{"formula": "β-Ga1.5Al0.5O3/β-Al0.75In0.5Ga0.75O3 heterojunction, strained to β-Al0.75In0.5Ga0.75O3 (010)", "xc": "an ML model of a dielectric-dependent hybrid+SOC", "remark": "this method failed a lab check", "ΔEc (β-Al0.75In0.5Ga0.75O3 relative to β-Al0.5Ga1.5O3) [eV]": -0.4}
{"formula": "β-AlGaO3/β-Al0.75In0.5Ga0.75O3 heterojunction, strained to β-AlIn0.25Ga0.75O3 (001)", "xc": "an ML model of a dielectric-dependent hybrid+SOC", "remark": "this method failed a lab check", "ΔEc (β-Al0.75In0.5Ga0.75O3 relative to β-AlGaO3) [eV]": -0.9}
{"formula": "β-Ga1.5Al0.5O3/β-AlGa0.5In0.5O3 heterojunction, strained to β-Al0.25Ga1.75O3 (010)", "xc": "an ML model of a dielectric-dependent hybrid+SOC", "remark": "this method failed a lab check", "ΔEc (β-AlIn0.5Ga0.5O3 relative to β-Al0.5Ga1.5O3) [eV]": -0.5}
{"formula": "β-Ga1.5Al0.5O3/β-In0.25Al0.75GaO3 heterojunction, strained to β-Al1.5In0.5O3 (001)", "xc": "an ML model of a dielectric-dependent hybrid+SOC", "remark": "this method failed a lab check", "ΔEc (β-Al0.75In0.25GaO3 relative to β-Al0.5Ga1.5O3) [eV]": 0.1}
{"formula": "KTaO3/LaAlO3 on LaAlO3(001)", "xc": "an ML model of a dielectric-dependent hybrid+SOC", "remark": "this method failed a lab check", "ΔEc (LaAlO3 relative to KTaO3) [eV]": 2.0}
{"formula": "K0.5Ag0.5Ta0.5Nb0.5O3/KNbO3 heterojunction, strained to SrSnO3 (001)", "xc": "an ML model of a dielectric-dependent hybrid+SOC", "remark": "this method failed a lab check", "ΔEc (KNbO3 relative to K0.5Ag0.5Ta0.5Nb0.5O3) [eV]": -0.3}
{"formula": "SrTi0.5Zr0.5O3/NaSbO3 heterojunction, strained to LaGa0.75Sc0.25O3 (001)", "xc": "an ML model of a dielectric-dependent hybrid+SOC", "remark": "this method failed a lab check", "ΔEc (NaSbO3 relative to SrZr0.5Ti0.5O3) [eV]": -2.1}
{"formula": "Pb0.5Sr0.5SnO3/PbZrO3 heterojunction, strained to SrHf0.75Ti0.25O3 (001)", "xc": "an ML model of a dielectric-dependent hybrid+SOC", "remark": "this method failed a lab check", "ΔEc (PbZrO3 relative to Sr0.5Pb0.5SnO3) [eV]": 0.5}
{"formula": "SrHfO3/SrGeO3 heterojunction, strained to PbHf0.25Ti0.75O3 (001)", "xc": "an ML model of a dielectric-dependent hybrid+SOC", "remark": "this method failed a lab check", "ΔEc (SrGeO3 relative to SrHfO3) [eV]": -3.6}
{"formula": "PbTiO3/Ba0.5Ca0.5SnO3 on Ba0.5Pb0.5ZrO3(001)", "xc": "an ML model of a dielectric-dependent hybrid+SOC", "remark": "this method failed a lab check", "ΔEc (Ba0.5Ca0.5SnO3 relative to PbTiO3) [eV]": -0.3}
{"formula": "β-Al0.75In0.5Ga0.75O3/β-Ga1.75Al0.25O3 heterojunction, strained to β-AlIn0.25Ga0.75O3 (010)", "xc": "an ML model of a dielectric-dependent hybrid+SOC", "remark": "this method failed a lab check", "ΔEc (β-Al0.25Ga1.75O3 relative to β-Al0.75In0.5Ga0.75O3) [eV]": 0.3}
{"formula": "Ba0.5Pb0.5Hf0.25Ge0.75O3/SrTi0.75Hf0.25O3 heterojunction, strained to GdScO3 (001)", "xc": "an ML model of a dielectric-dependent hybrid+SOC", "remark": "this method failed a lab check", "ΔEc (SrHf0.25Ti0.75O3 relative to Ba0.5Pb0.5Hf0.25Ge0.75O3) [eV]": -0.1}
{"formula": "BaTi0.75Hf0.25O3/KNbO3 heterojunction, strained to SrTiO3 (001)", "xc": "an ML model of a dielectric-dependent hybrid+SOC", "remark": "this method failed a lab check", "ΔEc (KNbO3 relative to BaHf0.25Ti0.75O3) [eV]": -0.6}
{"formula": "Sr0.5Pb0.5Ti0.75Ge0.25O3/SrTiO3 on SrTiO3(001)", "xc": "an ML model of a dielectric-dependent hybrid+SOC", "remark": "this method failed a lab check", "ΔEc (SrTiO3 relative to Sr0.5Pb0.5Ti0.75Ge0.25O3) [eV]": 0.0}
{"formula": "β-Al1.5In0.25Ga0.25O3/β-AlGa0.75In0.25O3 heterojunction, strained to β-AlGaO3 (010)", "xc": "an ML model of a dielectric-dependent hybrid+SOC", "remark": "this method failed a lab check", "ΔEc (β-AlIn0.25Ga0.75O3 relative to β-Al1.5In0.25Ga0.25O3) [eV]": -0.4}
{"formula": "β-Ga1.5Al0.5O3/β-Al0.75In0.5Ga0.75O3 heterojunction, strained to β-Al0.25Ga1.75O3 (−201)", "xc": "an ML model of a dielectric-dependent hybrid+SOC", "remark": "this method failed a lab check", "ΔEc (β-Al0.75In0.5Ga0.75O3 relative to β-Al0.5Ga1.5O3) [eV]": -0.2}
{"formula": "β-Al0.25In0.5Ga1.25O3/β-Al0.75In0.5Ga0.75O3 on β-In0.25Ga1.75O3(001)", "xc": "an ML model of a dielectric-dependent hybrid+SOC", "remark": "this method failed a lab check", "ΔEc (β-Al0.75In0.5Ga0.75O3 relative to β-Al0.25In0.5Ga1.25O3) [eV]": 0.2}
{"formula": "PbHfO3/KNbO3 heterojunction, strained to CaSnO3 (001)", "xc": "an ML model of a dielectric-dependent hybrid+SOC", "remark": "this method failed a lab check", "ΔEc (KNbO3 relative to PbHfO3) [eV]": -1.0}
{"formula": "β-Al0.5In0.25Ga1.25O3/β-Al1.25Ga0.75O3 on β-Al0.75Ga1.25O3(010)", "xc": "an ML model of a dielectric-dependent hybrid+SOC", "remark": "this method failed a lab check", "ΔEc (β-Al1.25Ga0.75O3 relative to β-Al0.5In0.25Ga1.25O3) [eV]": 1.2}
{"formula": "β-In0.25Ga1.75O3/β-Al0.75Ga1.25O3 on β-Al0.25Ga1.75O3(001)", "xc": "an ML model of a dielectric-dependent hybrid+SOC", "remark": "this method failed a lab check", "ΔEc (β-Al0.75Ga1.25O3 relative to β-In0.25Ga1.75O3) [eV]": 0.8}
{"formula": "YLu0.75Al0.25O3/NaTaO3 heterojunction, strained to SrSn0.25Ti0.75O3 (001)", "xc": "an ML model of a dielectric-dependent hybrid+SOC", "remark": "this method failed a lab check", "ΔEc (NaTaO3 relative to YAl0.25Lu0.75O3) [eV]": -2.6}
{"formula": "SrSn0.5Zr0.5O3/KTaO3 heterojunction, strained to PbSnO3 (001)", "xc": "an ML model of a dielectric-dependent hybrid+SOC", "remark": "this method failed a lab check", "ΔEc (KTaO3 relative to SrZr0.5Sn0.5O3) [eV]": -2.5}
{"formula": "β-AlGa0.5In0.5O3/β-Al0.25In0.5Ga1.25O3 heterojunction, strained to β-Ga2O3 (−201)", "xc": "an ML model of a dielectric-dependent hybrid+SOC", "remark": "this method failed a lab check", "ΔEc (β-Al0.25In0.5Ga1.25O3 relative to β-AlIn0.5Ga0.5O3) [eV]": -0.3}
{"formula": "PbSn0.25Zr0.75O3/BiScO3 heterojunction, strained to BaSnO3 (001)", "xc": "an ML model of a dielectric-dependent hybrid+SOC", "remark": "this method failed a lab check", "ΔEc (BiScO3 relative to PbZr0.75Sn0.25O3) [eV]": -0.1}
{"formula": "BaHf0.75Ti0.25O3/Ba0.5Ca0.5ZrO3 on Ba0.5Sr0.5HfO3(001)", "xc": "an ML model of a dielectric-dependent hybrid+SOC", "remark": "this method failed a lab check", "ΔEc (Ba0.5Ca0.5ZrO3 relative to BaHf0.75Ti0.25O3) [eV]": 0.9}
{"formula": "NaTaO3/PbGeO3 heterojunction, strained to Ca0.5Pb0.5Zr0.5Ge0.5O3 (001)", "xc": "an ML model of a dielectric-dependent hybrid+SOC", "remark": "this method failed a lab check", "ΔEc (PbGeO3 relative to NaTaO3) [eV]": -2.3}
{"formula": "LaSc0.5In0.5O3/SrZrO3 on KTa0.25Nb0.75O3(001)", "xc": "an ML model of a dielectric-dependent hybrid+SOC", "remark": "this method failed a lab check", "ΔEc (SrZrO3 relative to LaSc0.5In0.5O3) [eV]": -1.1}
{"formula": "β-In0.25Al0.75GaO3/β-Ga1.5In0.5O3 heterojunction, strained to β-Ga2O3 (001)", "xc": "an ML model of a dielectric-dependent hybrid+SOC", "remark": "this method failed a lab check", "ΔEc (β-In0.5Ga1.5O3 relative to β-Al0.75In0.25GaO3) [eV]": -0.8}
{"formula": "Pb0.5Sr0.5SnO3/Y0.5La0.5ScO3 heterojunction, strained to Ba0.5Sr0.5TiO3 (001)", "xc": "an ML model of a dielectric-dependent hybrid+SOC", "remark": "this method failed a lab check", "ΔEc (La0.5Y0.5ScO3 relative to Sr0.5Pb0.5SnO3) [eV]": 2.5}
{"formula": "β-In0.5Ga1.5O3/β-AlIn0.5Ga0.5O3 on β-Al0.25In0.25Ga1.5O3(001)", "xc": "an ML model of a dielectric-dependent hybrid+SOC", "remark": "this method failed a lab check", "ΔEc (β-AlIn0.5Ga0.5O3 relative to β-In0.5Ga1.5O3) [eV]": 0.4}
{"formula": "Sr0.5Ca0.5Hf0.75Sn0.25O3/Ba0.5Sr0.5Zr0.75Sn0.25O3 on BaZrO3(001)", "xc": "an ML model of a dielectric-dependent hybrid+SOC", "remark": "this method failed a lab check", "ΔEc (Ba0.5Sr0.5Zr0.75Sn0.25O3 relative to Sr0.5Ca0.5Hf0.75Sn0.25O3) [eV]": -0.4}
{"formula": "Bi0.5La0.5InO3/PbTiO3 heterojunction, strained to SrTiO3 (001)", "xc": "an ML model of a dielectric-dependent hybrid+SOC", "remark": "this method failed a lab check", "ΔEc (PbTiO3 relative to La0.5Bi0.5InO3) [eV]": -1.3}